Estimated by a model fitted to DFT

Crystal; Case; Functional; Remark; Result
baddeleyite-type HfO2; Cu at a site normally held by Hf directly beside N substituting for O; ML-predicted HSE06; shallow levels aren't counted; position of the -3/-4 level above the VBM 3.69 eV
α-quartz SiO2; C on Si's site next to interstitial Li; ML-predicted HSE06; shallow levels aren't counted; (0/-1) level measured from the valence band maximum 5.82 eV
m-ZrO₂; niobium-for-zirconium substitution complexed with an interstitial vanadium atom; ML-estimated HSE; shallow levels aren't counted; (3+/2+) level relative to the valence band maximum 2.9 eV